crystal & space group & functional & remark & result \\
\hline
RhAsO$_{4}$ & P2/c & ML-DFT-r2SCAN & without LO-TO splitting & highest zone-center phonon 764 cm-1 \\
tin in tungsten at 800 K & - & ML-DFT-r2SCAN & - & free energy of segregation to grain boundaries -1.5 eV \\